Estimated by a model fitted to DFT

surrogate r2SCAN+rVV10 gives TiAl(101) on Bi2O3(010) (bismite structure) (remark: this method failed a lab check: a work of adhesion's change between two substrates) a work of separation of 1.7 J/m².
surrogate r2SCAN+rVV10 predicts that P63mc InN(11-20) on Fm-3m Li2S(110) has a work of separation of 0.8 J/m².
surrogate r2SCAN+rVV10 gives TiAl3-type NbGa$_{3}$ (112)/cubic LaNi$_{2}$ (110) a work of separation of 3 J/m².
surrogate r2SCAN+rVV10 gives Fd-3m LaRu2(100) on Pm-3m HoTl(110) a work of separation of 2.9 J/m².
surrogate r2SCAN+rVV10 gives cubic ScPt$_{3}$ (111)/cubic NaCl (100) (remark: this method failed a lab check: work of separation) a work of separation of 0.6 J/m².
surrogate r2SCAN+rVV10 gives P4/nmm ThOS(001) on P-3m1 MgO2H2(0001) a work of separation of 0.3 J/m².
surrogate r2SCAN+rVV10 gives TiAl3-type NbGa$_{3}$ (101)/bct In (001) a work of separation of 2 J/m².
surrogate r2SCAN+rVV10 predicts that β-TeO$_{3}$ (01-12)/cubic Y$_{2}$Ti$_{2}$O$_{7}$ (100) has a work of separation of 2.3 J/m².
surrogate r2SCAN+rVV10 predicts that P4/mbm Mo3B2(201) on Pm-3m RuAl(110) has a work of separation of 5.1 J/m².
surrogate r2SCAN+rVV10 predicts that rhombohedral Bi (01-15)/cubic NbC (100) has a work of separation of 0.8 J/m².
surrogate r2SCAN+rVV10 gives hexagonal Ti (0001)/CrSi2-type TaGe$_{2}$ (10-11) a work of separation of 4 J/m².
surrogate r2SCAN+rVV10 gives hexagonal Ti$_{2}$AlC (0001)/hexagonal BeO (0001)B (remark: this method failed a lab check: work of separation) a work of separation of 2.8 J/m².
surrogate r2SCAN+rVV10 gives TiO$_{2}$ (110) [P4$_{2}$/mnm]/layered LiNbO$_{2}$ (0001) a work of separation of 1.1 J/m².
surrogate r2SCAN+rVV10 gives tetragonal MoB (001)/rhombohedral NaRhO$_{2}$ (10-14) (remark: this method failed a lab check: work of separation) a work of separation of 2.7 J/m².
surrogate r2SCAN+rVV10 predicts that a Pb (111) coating on Si-terminated W$_{5}$Si$_{3}$ (110) (remark: this method has passed no lab check, and failed one on pairs that react) has a work of separation of 1.1 J/m².
surrogate r2SCAN+rVV10 gives face-centered cubic Pd (100)/orthorhombic CaZrO$_{3}$ (001) (remark: this method failed a lab check: work of separation) a work of separation of 1.5 J/m².
surrogate r2SCAN+rVV10 gives Cu3Au(111) on NaTaO3(010) (orthorhombic perovskite structure) (remark: this method failed a lab check: a work of adhesion's change between two substrates) a work of separation of 0.6 J/m².
surrogate r2SCAN+rVV10 predicts that hexagonal LaGa$_{2}$ (10-11)/cubic Si (100) (remark: this method failed a lab check: work of separation) has a work of separation of 1.9 J/m².
surrogate r2SCAN+rVV10 predicts that monoclinic MoO$_{2}$ (010)/rhombohedral Zr$_{3}$O (0001) has a work of separation of 4.3 J/m².
surrogate r2SCAN+rVV10 gives monoclinic Ni$_{3}$Sn$_{4}$ (100)/B1 HoAs (100) a work of separation of 1.8 J/m².
surrogate r2SCAN+rVV10 gives Fm-3m Cu(111) on Im-3m Li(110) a work of separation of 2.1 J/m².
surrogate r2SCAN+rVV10 predicts that P-3m1 SrZn2P2(0001) on Pnma SrY2O4(001) has a work of separation of 1 J/m².
surrogate r2SCAN+rVV10 predicts that hexagonal ZnO (11-20)/tetragonal Ga$_{2}$AsP (112) [zincblende (110)] has a work of separation of 1 J/m².
surrogate r2SCAN+rVV10 predicts that face-centered cubic Pb (100)/orthorhombic CrB (010) has a work of separation of 2.5 J/m².